At the ML-r²SCAN+rVV10 level, C2H8N4O6Zn (No. 2) shows a predicted change in the smallest direct energy gap per unit volumetric strain of 0.7 eV.